Estimated by a model fitted to DFT

An iron–boron defect pair (Fe_Be–B_Be) in bromellite (BeO) was studied in ML-HSE (remark: shallow levels aren't counted), where its (4−/5−) level relative to the valence band maximum equals 9.19 eV. Within ML-HSE, a niobium–germanium defect pair (Nb_Si–Ge_Hf) in zircon-type HfSiO4 (remark: shallow levels aren't counted) is found to have a (+/−) level relative to the valence band maximum of 4.3 eV. Within ML-HSE, C on Ga's site next to Cl on N's site in wurtzite GaN in P63mc (remark: shallow levels aren't counted) is found to have a (3+/+) level relative to the valence band maximum of 2.17 eV. A chlorine–palladium defect pair (Cl_i–Pd_Si) in Si was studied in surrogate HSE (remark: shallow levels aren't counted), where its (+/0) level relative to the valence band maximum equals 0.58 eV. A tungsten–tin defect pair (W_Hf–Sn_Hf) in HfO2 in Pca21 was studied in surrogate HSE (remark: shallow levels aren't counted), where its (5−/6−) level relative to the valence band maximum equals 5.62 eV. A nitrogen–iron defect pair (N_O–Fe_Al) in alpha-Al2O3 was studied in surrogate HSE (remark: shallow levels aren't counted), where its (+/0) level relative to the valence band maximum equals 1.47 eV. Within ML-HSE, a tellurium–carbon defect pair (Te_O–C_Sc) in bixbyite Sc2O3 (remark: shallow levels aren't counted) is found to have a (3+/+) level relative to the valence band maximum of 1.78 eV. Within estimated HSE, a carbon–germanium defect pair (C_i–Ge_Si) in beta-Si3N4 (remark: shallow levels aren't counted) is found to have a (2−/4−) level relative to the valence band maximum of 5.6 eV. Within ML-estimated HSE, a vacancy–sulfur defect pair (V_Ge–S_Ge) in zinc-blende Si0.5Ge0.5 in F-43m (ordered alloy structure) (remark: shallow levels aren't counted) is found to have a (+/0) level relative to the valence band maximum of 0.16 eV. Within estimated HSE, a sulfur–fluorine defect pair (S_C–F_C) in 4H-SiC (remark: shallow levels aren't counted) is found to have a (2+/+) level relative to the valence band maximum of 2.04 eV. Within ML-HSE, a beryllium–tin defect pair (Be_i–Sn_Ga) in GaAs (remark: shallow levels aren't counted) is found to have a (3+/+) level relative to the valence band maximum of 0.57 eV. Within ML-HSE, the complex formed by the vanadium interstitial and an oxygen monovacancy in rutile SnO2 (remark: shallow levels aren't counted) is found to have a (+/0) level relative to the valence band maximum of 2.75 eV. Hf on Zr's site next to In on Zr's site in monoclinic ZrO2 in P21/c was studied in ML-HSE (remark: shallow levels aren't counted), where its (+/0) level relative to the valence band maximum equals 0.41 eV. Within ML-HSE, a titanium–gallium defect pair (Ti_In–Ga_O) in bixbyite In2O3 in Ia-3 (remark: shallow levels aren't counted) is found to have a (4+/2+) level relative to the valence band maximum of 1.54 eV. A manganese–gallium defect pair (Mn_Al–Ga_Al) in AlN was studied in ML-HSE (remark: shallow levels aren't counted), where its acceptor ionization energy (0/−) equals 2.35 eV. A vacancy–aluminum defect pair (V_Si–Al_Si) in quartz (SiO2) in P3221 was studied in estimated HSE (remark: shallow levels aren't counted), where its (2−/3−) level relative to the valence band maximum equals 5.5 eV.